Estimated by a model fitted to DFT

formula & method & remark & work of separation W$_{sep}$ [J m-2] \\
\hline
P-6m2 MoP(10-11) on Fm-3m Co(100) & ML-estimated r2SCAN+rVV10 & - & 4 \\
Zn(0001) on VN(110) (rock salt structure) & ML-estimated r2SCAN+rVV10 & this method has passed no lab check, and failed one on pairs that react & 2.11 \\
interface between Pb(111) and WO$_2$(100) (tugarinovite type) & ML-estimated r2SCAN+rVV10 & this method has passed no lab check, and failed one on pairs that react & 0.8 \\
interface between Ce(111) and ZrO$_2$(−111) (baddeleyite structure) & ML-estimated r2SCAN+rVV10 & this method failed a lab check: a work of adhesion's change between two substrates & 1.8 \\
δ-Ni$_2$Si(001) on antifluorite Na$_2$Te(111) & ML-estimated r2SCAN+rVV10 & this method failed a lab check: work of separation & 0.78 \\
cubic CuCl(111)A on cubic GaP(111)A & ML-estimated r2SCAN+rVV10 & - & 1.05 \\
cubic YMg(100) on cubic SiGe(110) & ML-estimated r2SCAN+rVV10 & this method failed a lab check: work of separation & 2.89 \\
interface between Be(0001) and N-terminated Ti$_3$AlN(001) (antiperovskite type) & ML-estimated r2SCAN+rVV10 & this method has passed no lab check, and failed one on pairs that react & 2.81 \\